These calculated values have been blurred a little, so none is exact.

The approximate DFT-r2SCAN number for the segregation energy relative to bulk germanium of C in place of Ge at the interface of GaAs on Ge(110) (1.46×10¹⁴ per cm²) is about -0.17 eV.
At the approximate DFT-r2SCAN level, the upper bound for the barrier height of long-range 3-D migration for S migration by the interstitial mechanism in La2O3 (P-3m1, hexagonal, charge +2) is 1.93 eV.
[approximate DFT-HSE06] The charge-state transition level (0/2+) referenced to the VBM for B on Si's site next to Si on Hf's site in HfSiO4 (I41/amd) (remark: the host may rearrange around B_Si–Si_Hf(+2)) is 0.5 eV.
The approximate PBE0 functional places the charge-state transition level (2−/−) referenced to the VBM for a complex of S incorporated on the N sublattice and a B vacancy (S_N–V_B) in zinc blende boron nitride at 3.4 eV.
The approximate DFT-r2SCAN value of the GB segregation energy at the energetically preferred site for Ru solute in hcp Co at 450 K is about -0.04 eV.
Here the GB segregation energy at the energetically preferred site for the W(Bi) alloy at 600 K is given by approximate DFT-r2SCAN as about -2.72 eV.
Based on approximate HSE06 with spin–orbit coupling, the VBO (Al0.5625Ga0.4375N − In0.3125Al0.6875N) for Al0.5625Ga0.4375N/In0.3125Al0.6875N on GaN(0001) (remark: this method failed a lab check: barrier for holes) is estimated at -0.51 eV.
We report the approximate DFT-HSE06 charge-state transition level (3−/2−) referenced to the VBM for a complex of Nb incorporated on the Hf sublattice and interstitial O (Nb_Hf–O_i) in monoclinic hafnium(IV) oxide (remark: the host may rearrange around Nb_Hf–O_i(-3)) as 4.39 eV.
Result for InxAl1−xP (x = 0.625)/ZnxCd1−xS (x = 0.375) (substrate: Ge(110)), approximate HSE06 with spin–orbit coupling level, VBO (In0.625Al0.375P − Zn0.375Cd0.625S): 0.84 eV.
Here the segregation free energy at grain boundaries (ΔF_seg) for the W(In) alloy at 750 K is given by approximate DFT-r2SCAN as about -1.24 eV.
Note on the AlGaN2 (10-10)/Pt interface (remark: this method failed its lab check): hole barrier height with approximate r2SCAN with HSE06 band edges is 2.0 eV.
